Approximate values: calculated results with some random noise added.

In the case of migration of the Fe_Ga–V_Ga pair in zinc blende gallium antimonide (3- charge state, unpaired electrons: 5), the migration barrier (in all three dimensions) from approximate r²SCAN is about 1.92 eV.
Approximate r²SCAN predicts the upper bound on the migration barrier (in all three dimensions) for interstitial Al diffusion in orthorhombic disilicon dinitride oxide (3+ charge state) to be about 3.81 eV.
Approximate r²SCAN free energy of segregation to grain boundaries for Cu in Ti at 450 K: about -0.21 eV.
System: Fm-3m CdO(100) on R3m InSe(0001); functional: approximate r²SCAN+rVV10 with HSE06 band edges; valence offset (film less substrate): about 0.01 eV.
In approximate HSE, the transition level above valence band (+4/+2) associated with a complex of N incorporated on the O sublattice and Y incorporated on the Hf sublattice in polar orthorhombic hafnium oxide (Pca2_1) (remark: N_O–Y_Hf(+4) has rearranged away from the named sites; N_O–Y_Hf(+4) may not be converged) is about 1.2 eV.
